Estimates, from a fitted model

ML-estimated formation enthalpy [eV/at.]:
BeP2: -0.44
Ta6V: 0.00
BeSeO4: -1.54
CuPH3O5: -1.55
Rb$_3$P (trirubidium phosphide): -0.34
Bi$_3$O$_6$Tb: -1.87
Br$_6$K$_2$Pb: -1.28
Au$_2$O$_8$Si$_2$Sr: -2.07
F$_7$Sb$_4$: -1.96
Cl$_8$EuGdNa$_2$: -2.39
CaNi$_5$Zn$_2$Zr$_4$: -0.42
Fe$_2$Ru: 0.05
ordered Zn$_{0.25}$Cd$_{0.75}$Cl$_2$: -1.36
Cl6Cs2KNd: -2.48
La2O2Ti2 [C2/m]: -2.11
ScI3: -1.40
Pr$_{0.04}$Y$_{0.96}$H$_{1.92}$ [Fm$\bar{3}$m, No. 225]: -0.77
Gd3Cu2: -0.21
NbAl$_{1.88}$Cu$_{0.12}$: -0.42
Cl$_{15}$Cs$_4$Hf$_2$Rb$_3$: -2.30
Co$_2$MnSb: -0.16
CrO [P4/mmm, No. 123]: -1.93
Sc$_{1.25}$Lu$_{0.75}$O$_3$: -3.94
Al$_5$V$_2$: -0.26
GdO$_3$Pr: -3.76
CaB$_2$ (calcium diboride): -0.39
AgBF$_7$Ir: -1.97
PPt$_2$: -0.44
Bi$_4$Fe$_2$O$_{13}$Pb$_2$: -1.28
Cr$_4$S$_{14}$W$_3$Zn$_2$: -0.88
AsNO: -0.47
Cr$_2$LiO$_8$Sc: -2.27